Q: What does ML-r2SCAN give for SrRuO5 (space group P6422)?
A: The average LTC at 300 K excluding isotope scattering, from r2SCAN Boltzmann transport calculations is 1.75 W/(m·K).

Task: estimate the ML-r2SCAN result for UN$_{2}$ (space group P$\bar{6}$m2, hexagonal) (temp. 300 K).
Answer: isotopically pure κ$_{ph}$ 24.2 W/(m·K)

Q: What does ML-r2SCAN give for RhAsSe (space group P2$_{1}$3, cubic) (temperature: 300)?
A: The average LTC at 300 K excluding isotope scattering, from r2SCAN Boltzmann transport calculations is 25.5 W/(m·K).

Task: estimate the ML-r2SCAN result for Li$_{2}$YSbS$_{4}$ (space group Imma, orthorhombic) (temp. 300 K).
Answer: isotopically pure κ$_{ph}$ 1.41 W/(m·K)

Task: estimate the ML-r2SCAN+rVV10 result for Sc$_{4}$Si$_{8}$Te$_{18}$As$_{3}$Au$_{3}$Se$_{10}$ (space group P2$_{1}$/m, monoclinic) (temperature: 300).
Answer: average LTC at 300 K excluding isotope scattering, from r2SCAN Boltzmann transport calculations 0.71 W/(m·K)

Q: What does ML-r2SCAN+rVV10 give for CsAuCl3 (space group I4/mmm) (at 300 K)?
A: The isotopically pure κ$_{ph}$ is 0.55 W/(m·K).

Task: estimate the ML-r2SCAN result for TmAgSe$_{2}$ (space group R$\bar{3}$m, rhombohedral).
Answer: average LTC at 300 K excluding isotope scattering, from r2SCAN Boltzmann transport calculations 0.99 W/(m·K)

Task: estimate the ML-r2SCAN result for Na$_{6}$SnO$_{5}$ (space group I4mm, tetragonal) (temperature: 300).
Answer: average LTC at 300 K excluding isotope scattering, from r2SCAN Boltzmann transport calculations 3.12 W/(m·K)

Task: estimate the ML-r2SCAN result for YTiSe3F (space group C2/m).
Answer: average LTC at 300 K excluding isotope scattering, from r2SCAN Boltzmann transport calculations 2.10 W/(m·K)

Q: What does ML-r2SCAN give for Sr$_{3}$HfSn$_{2}$WO$_{12}$ (space group Pbca, orthorhombic) (temp. 300 K)?
A: The isotopically pure κ$_{ph}$ is 3.4 W/(m·K).

Q: What does ML-r2SCAN+rVV10 give for Ag$_{2}$MnP$_{2}$S$_{6}$ (space group C2/c, monoclinic) (temp. 300 K)?
A: The isotopically pure κ$_{ph}$ is 1.01 W/(m·K).

Task: estimate the ML-r2SCAN+rVV10 result for Na$_{12}$Ag$_{6}$Bi$_{3}$As$_{3}$P$_{2}$ (space group Pc, monoclinic).
Answer: average LTC at 300 K excluding isotope scattering, from r2SCAN Boltzmann transport calculations 0.63 W/(m·K)

Q: What does ML-r2SCAN+rVV10 give for Ge2Se3S (space group Pm) (at 300 K)?
A: The isotopically pure κ$_{ph}$ is 7.6 W/(m·K).

Task: estimate the ML-r2SCAN+U result for GdTa$_{3}$O$_{9}$ (space group P2$_{1}$/m, monoclinic) (temp. 300 K).
Answer: isotopically pure κ$_{ph}$ 5.4 W/(m·K)

Task: estimate the ML-r2SCAN+rVV10 result for Mg$_{2}$In$_{2}$Te$_{2}$Se$_{3}$ (space group P$\bar{1}$, triclinic).
Answer: average LTC at 300 K excluding isotope scattering, from r2SCAN Boltzmann transport calculations 1.54 W/(m·K)

Task: estimate the ML-r2SCAN+rVV10 result for LiBiTeSe (space group F$\bar{4}$3m, cubic).
Answer: average LTC at 300 K excluding isotope scattering, from r2SCAN Boltzmann transport calculations 1.11 W/(m·K)

Q: What does ML-r2SCAN give for ZnAlON (space group Pmm2) (at 300 K)?
A: The isotopically pure κ$_{ph}$ is 35 W/(m·K).

Q: What does ML-r2SCAN give for Cu$_{2}$SiTe$_{3}$ (space group Pnma, orthorhombic) (temperature: 300)?
A: The average LTC at 300 K excluding isotope scattering, from r2SCAN Boltzmann transport calculations is 1.74 W/(m·K).

Task: estimate the ML-r2SCAN result for KRbBaAgH5 (space group C2/c) (temperature: 300).
Answer: average LTC at 300 K excluding isotope scattering, from r2SCAN Boltzmann transport calculations 1.36 W/(m·K)

Task: estimate the ML-r2SCAN+U result for TaWO$_{4}$ (space group C2/c, monoclinic) (temp. 300 K).
Answer: isotopically pure κ$_{ph}$ 13.6 W/(m·K)

Q: What does ML-r2SCAN give for Li$_{2}$AlGaTeS$_{3}$ (space group Pbcm, orthorhombic)?
A: The average LTC at 300 K excluding isotope scattering, from r2SCAN Boltzmann transport calculations is 5.4 W/(m·K).

Task: estimate the ML-r2SCAN+rVV10 result for Sr$_{2}$GaGeN (space group P2$_{1}$/m, monoclinic).
Answer: average LTC at 300 K excluding isotope scattering, from r2SCAN Boltzmann transport calculations 4.1 W/(m·K)

Q: What does ML-r2SCAN+U give for Ba$_{3}$YRhO$_{6}$ (space group P$\bar{1}$, triclinic) (temp. 300 K)?
A: The isotopically pure κ$_{ph}$ is 4.5 W/(m·K).

Q: What does ML-r2SCAN give for LiGeSiN$_{3}$ (space group Cc, monoclinic)?
A: The average LTC at 300 K excluding isotope scattering, from r2SCAN Boltzmann transport calculations is 57 W/(m·K).

Q: What does ML-r2SCAN give for Rb$_{2}$IF$_{7}$ (space group C2/c, monoclinic) (temp. 300 K)?
A: The isotopically pure κ$_{ph}$ is 0.60 W/(m·K).

Q: What does ML-r2SCAN+rVV10 give for Mg$_{2}$Zn$_{3}$In$_{5}$Ag$_{5}$S$_{15}$ (space group C2/c, monoclinic)?
A: The average LTC at 300 K excluding isotope scattering, from r2SCAN Boltzmann transport calculations is 0.97 W/(m·K).

Q: What does ML-r2SCAN+rVV10 give for CsAg$_{3}$Hg$_{2}$GeSe$_{6}$ (space group P3m1, trigonal) (temperature: 300)?
A: The average LTC at 300 K excluding isotope scattering, from r2SCAN Boltzmann transport calculations is 0.248 W/(m·K).

Q: What does ML-r2SCAN give for SrGe$_{2}$O$_{5}$ (space group Pnma, orthorhombic) (temp. 300 K)?
A: The isotopically pure κ$_{ph}$ is 3.9 W/(m·K).

Q: What does ML-r2SCAN give for NaCu$_{3}$ReAs$_{2}$O$_{12}$ (space group P2$_{1}$/c, monoclinic) (temp. 300 K)?
A: The isotopically pure κ$_{ph}$ is 2.01 W/(m·K).

Task: estimate the ML-r2SCAN result for SrZrN2 (space group R-3m) (at 300 K).
Answer: isotopically pure κ$_{ph}$ 5.4 W/(m·K)

Q: What does ML-r2SCAN+U give for NaMnPO$_{4}$ (space group Pnma, orthorhombic) (temp. 300 K)?
A: The isotopically pure κ$_{ph}$ is 2.60 W/(m·K).

Q: What does ML-r2SCAN+rVV10 give for Li$_{6}$LaSb$_{2}$P (space group P2, monoclinic)?
A: The average LTC at 300 K excluding isotope scattering, from r2SCAN Boltzmann transport calculations is 2.06 W/(m·K).